Every entry in this file is a machine-learned estimate of what the listed functional would return, not a calculated or measured result. Some random noise has been added.

Based on surrogate r2SCAN, the best-site segregation energy for substitutional N sitting between the Pd film and the Si(110) surface (remark: an idealized interface) is estimated at -2.54 eV.
What does surrogate r2SCAN+rVV10 give for the relaxed film-substrate work of separation of Pt(001) on antifluorite-type Li2O(110) with 4.5 N atoms per square nanometre between them (remark: this method failed a lab check: a work of adhesion's change between two substrates)? about 1.3 J/m².
As for the 1NN complex of one Pt atom in an interstitial position with N on the As sublattice in InGaAs2 (P-4m2), the binding energy (separated minus paired, all defects neutral) with surrogate HSE06 comes out at about 1.25 eV.
Surrogate HSE06 neutral-pair binding energy (positive when the pair is more stable than its separate neutral parts) for the V_Zn defect directly beside substitutional vanadium on the In site in crystalline InGaZnO4, with Ga and Zn ordered in rows: 3.52 eV.
As for an extra Al atom between lattice sites at the interface of Si(111) with an overlayer of Ni5Ga3 (relaxed from COD 1523251) (remark: an idealized interface), the solute segregation energy (energy with the dopant at its preferred interface site less that with it in the semiconductor) with surrogate r2SCAN comes out at -2.8 eV.
Surrogate r2SCAN predicts the best-site segregation energy for a substitutional In atom at the interface between V2H (relaxed from COD 2300580) and Si(001) (remark: an idealized interface) to be -1.2 eV.
The entry for the interface between TiAl(101) and HfO2(101) (tetragonal zirconia structure) containing 5.6 atoms of N per square nanometre (remark: this method failed a lab check: a work of adhesion's change between two substrates) records the surrogate r2SCAN+rVV10 interfacial work of separation (both surfaces relaxed, impurity retained by the one that binds it more strongly) as 1.6 J/m2.
The surrogate HSE06 functional places the binding energy for Ti on the Cd sublattice next to interstitial Nb in CdTe (F-43m) (remark: all defects neutral) at 2.06 eV.
Turning to Nb(110) bonded to La2O3(0001) (A-type sesquioxide structure) with S at 1/4 monolayer coverage in between (remark: this method failed a lab check: a work of adhesion's change between two substrates), the surrogate r2SCAN+rVV10 relaxed separation work (lower of the values for leaving the impurity on the film or on the substrate) amounts to 1.4 J/m2.
The relaxed separation energy per unit area obtained with surrogate r2SCAN+rVV10 for La(001) on La2O3(0001) (A-type sesquioxide structure) with 7.5e14 atoms/cm² of Mn where the two meet (remark: this method failed a lab check: a work of adhesion's change between two substrates) is 1.0 J/m².
When one Fe atom in an interstitial position located at the Si(111)/Sb (arsenic type) boundary (remark: an idealized interface) is treated with surrogate r2SCAN, the segregation energy is -0.7 eV.
The neutral-pair binding energy that surrogate HSE06 assigns to the Nb interstitial paired with the Sb-on-Ge substitution at nearest-neighbour distance in germanium is about 0.7 eV.
Here the defect-defect binding energy for an empty Zr lattice site and Re on the Zr sublattice side by side in ZrO2 (P21/c) (remark: all defects neutral) is given by surrogate HSE06 as 3.42 eV.
